Within ML-r2SCAN+rVV10 with HSE06 band edges, a cubic ZnSe(110)/trigonal Nd2O2Se(01-11) junction (remark: 4f levels left out) is found to have a valence band offset (ZnSe relative to Nd2O2Se) of 0.0 eV.
a tetragonal ZnGeP2(100)/cubic CuCl(110) junction was studied in ML-r2SCAN+rVV10 with HSE06 band edges, where its valence band offset (ZnGeP2 relative to CuCl) equals 0.2 eV.
I-42d AgAlSe2(101) on Fm-3m LaP(100), fit 2 was studied in ML-r2SCAN+rVV10 with HSE06 band edges, where its valence band offset (AgAlSe2 relative to LaP) equals -1.1 eV.
Within ML-r2SCAN+rVV10 with HSE06 band edges, a monoclinic BaTi2O5(10-1)/tetragonal TeO2(101) junction is found to have a valence band offset (BaTi2O5 relative to TeO2) of 0.0 eV.
Within ML-r2SCAN+rVV10 with HSE06 band edges, a tetragonal CuGaS2(110)/tetragonal SnO(001) junction is found to have a valence band offset (CuGaS2 relative to SnO) of -0.6 eV.
Within ML-r2SCAN+rVV10 with HSE06 band edges, R-3m Sb2Te2Se(0001) on I41/amd ZrSiO4(100) is found to have a valence band offset (Sb2Te2Se relative to ZrSiO4) of 4.2 eV.
an orthorhombic FeSi2(010)/tetragonal CuInSe2(101) junction was studied in ML-r2SCAN+rVV10 with HSE06 band edges, where its valence band offset (FeSi2 relative to CuInSe2) equals 0.2 eV.
a hexagonal MgTe(10-10)/cubic CaF2(111) junction was studied in ML-r2SCAN+rVV10 with HSE06 band edges, where its valence band offset (MgTe relative to CaF2) equals 4.9 eV.
a cubic MgO(100)/orthorhombic La3TaO7(110) junction was studied in ML-r2SCAN+rVV10 with HSE06 band edges, where its valence band offset (MgO relative to La3TaO7) equals -0.6 eV.
a cubic MgRh2O4(100)/trigonal Te(10-10) junction was studied in ML-r2SCAN+rVV10 with HSE06 band edges, where its valence band offset (MgRh2O4 relative to Te) equals -1.3 eV.
Within ML-r2SCAN+rVV10 with HSE06 band edges, an orthorhombic LaInO3(001)/cubic PbTe(110) junction is found to have a valence band offset (LaInO3 relative to PbTe) of -2.3 eV.
a rhombohedral InF3(0001)/hexagonal MnTe(0001) junction was studied in ML-r2SCAN+rVV10 with HSE06 band edges, where its valence band offset (InF3 relative to MnTe) equals -5.6 eV.